ML-DFT (r2SCAN) predicts that amorphous SiO2/HfO2 with an oxide layer of 50% Ga and 50% Ho (remark: a learned potential made the glass; this method failed a lab check; the HfO2 is largely crystalline) has a threshold voltage shift of -0.146 V.
ML-r²SCAN+rVV10 predicts that amorphous Mg37Sn35In28 oxide (remark: a learned potential made the glass) has a Young modulus of 123 GPa.
ML-DFT (r2SCAN) predicts that AlAgSc [Pmmn] has an E_form of -0.37 eV/atom.
ML-DFT (r2SCAN) predicts that amorphous Ni75Cu21Sr4 oxide (remark: a learned potential made the glass) has an εs of 12.8.
ML-DFT (r2SCAN) gives Ru at infinite dilution in Ti (titanium) [P6₃/mmc] a solution energy E_sol (elemental solute reference) of -0.23 eV.
ML-HSE06+SOC predicts that the interface of HgCdSe (12.5% Hg) with InGaSb (43.75% In) on InAs(001) (remark: this method failed a lab check) has a ΔEv (Hg₀.₁₂₅Cd₀.₈₇₅Se relative to In₀.₄₃₇₅Ga₀.₅₆₂₅Sb) of -1.44 eV.
ML-hybrid DFT (HSE06) gives BiLi₃S₃ [P3̄1m] an E_form of -1.03 eV/atom.
ML-hybrid DFT (HSE06) gives AlYSr₂Se₅ [Cmc2₁] an optical dielectric constant of 5.49.
ML-DFT (r2SCAN) gives an amorphous SiO₂–HfO₂ dielectric stack whose promethium oxide interlayer contains 10.9×10¹⁴ cations per square centimetre (remark: a learned potential made the glass; this method failed a lab check; the HfO2 is largely crystalline) a threshold voltage shift of -0.546 V.
ML-r²SCAN with HSE06 band edges predicts that Mg vacancy in Ca2MgUO6 [P21/c] (in the growth that favours it most) (remark: further charges may be stable) has an energy of defect formation with the Fermi level at the gap centre of 2.81 eV.
ML-HSE06+SOC gives GaAs0.1875Sb0.8125/AlAs on InAs0.8125Sb0.1875(001) (remark: this method failed a lab check) a ΔEv (GaAs₀.₁₈₇₅Sb₀.₈₁₂₅ relative to AlAs) of 0.76 eV.
ML-DFT (r2SCAN) gives Cu₃In₄Al₄Li₄ [R3̄m] a bulk modulus of 66 GPa.